| crystal | space group | functional | modulus of hydrostatic compression [GPa] |
|---|---|---|---|
| In2(TeO3)3 | Pnma | ML-r2SCAN | 56 |
| Hf2CoGe2 | C2/m | ML-r2SCAN | 154 |
| Ba2Au3AgGe4 | P-4m2 | ML-r2SCAN | 73 |
| Sc2PtCu | Amm2 | ML-r2SCAN | 112 |
| VTi4S8 | C2/m | ML-r2SCAN | 62 |
| Ta2Ni5Sn3 | I4/mcm | ML-r2SCAN | 162 |
| Hf3CP | Cmcm | ML-r2SCAN | 180 |
| CaCuPS4 | I-4 | ML-r2SCAN+rVV10 | 30 |
| Al2InSn | Fm-3m | ML-r2SCAN | 61 |
| YMg4Pd4 | I4/m | ML-r2SCAN | 81 |
| SrMgCoGa2 | R-3 | ML-r2SCAN | 55 |
| KB15H23C14N2O10 | Pna21 | ML-r2SCAN+rVV10 | 21 |
| CaLa3Si4Rh4 | P213 | ML-r2SCAN | 104 |
| Y3GaCo2Ni2Ge8 | Cmmm | ML-r2SCAN | 115 |
| CuScCr4S8 | F-43m | ML-r2SCAN | 94 |
| Sn2FeMoO6 | P1 | ML-r2SCAN+U | 78 |